- Ca5Ti3 [P4/mmm]: ML-r2SCAN meta-GGA elastic modulus c12 10 GPa
- Al0.125Ga0.875N/ZnO on GaN(0001): ML-HSE06 + SOC estimated energy gap of ZnO 2.53 eV
- ScPtPd6 [P4/mmm]: ML-r2SCAN meta-GGA min. plasma freq. 3.72 eV
- ZrCoPt [P-62m]: ML-r2SCAN meta-GGA imaginary part of the dielectric constant due to interband transitions at 1 eV 34.8
- Cu2MgSnTe4 [I-42m], (101) surface: ML-r²SCAN+rVV10 directionally averaged tensile surface stress 0.09 N/m
- AgZnAlO3 [P21]: ML-r²SCAN+U mean sound speed 2.78 km/s
- ZnMgP [C2], Pb_P, Δμ at the growth limit of lowest defect ΔHf: ML-r²SCAN+rVV10 with HSE06 band edges (remark: further charges may be stable) formation energy E_f of the defect with charge -1 for a Fermi level at the top of the valence band 2.05 eV
- CaNi2P2 [P-1]: ML-r2SCAN meta-GGA vibrational Helmholtz energy A_vib at 600 K -108 meV atom⁻¹
- TaNbCrMn [P4mm]: ML-r2SCAN meta-GGA charge-current spin polarization Pj -31 %
- YCr(GaO3)2 [R-3], temp. 300 K: ML-r²SCAN+U lattice part of the thermal conductivity along c 7.4 W/mK
- ScZnSbSe [R-3m]: ML-r²SCAN+rVV10 heat capacity per unit mass at constant volume and 298 K 0.306 J g⁻¹ K⁻¹
- Nd8GaB7O24 [R-3c]: ML-r2SCAN meta-GGA (remark: 4f moments left out) net magnetic moment μ 0.000 μB/atom
- ZrRhPt [Imma]: ML-r2SCAN meta-GGA Ranganathan–Ostoja-Starzewski anisotropy index 0.33
- PaOTeI [R3m]: ML-r²SCAN+rVV10 estimated Eg^dir 0.59 eV
- Fr2TlBiBr6 [Fm-3m]: ML-r²SCAN + SOC conduction-band spin splitting 0.0 meV
- Sr5V2Ir6O20 [Immm]: ML-r2SCAN meta-GGA cohesive energy Ec 5.48 eV per atom
- SrGeN2 [Pna21]: ML-r2SCAN meta-GGA conduction-band density-of-states effective mass 0.29 m0
- PrCu3In4O12 [Im-3], temp. 300 K: ML-r²SCAN+U median mean free path Λ of thermal energy carriers 76 nm
- KTmP4O12 [C2/c], temp. 300 K: ML-r2SCAN meta-GGA upper cut-off frequency enclosing 90% of the integrated spectral thermal conductivity κ(ω) 420 1/cm
- Y9AlGe3S21 [R3]: ML-r2SCAN meta-GGA abs(dh) 11.24 pC/N
- KTlSn2Te3 [Pmn21]: ML-r²SCANh estimated Eg^dir 1.17 eV
- Ti8Al2Fe7Co3Ni3 [C2/m]: ML-r2SCAN meta-GGA min. plasma freq. 1.87 eV
- LaMg2Sn [P63/mmc]: ML-r2SCAN meta-GGA elastic modulus c13 26 GPa
- BaTi2TlGaNi [Pmm2]: ML-r2SCAN meta-GGA cohesive energy Ec 3.80 eV per atom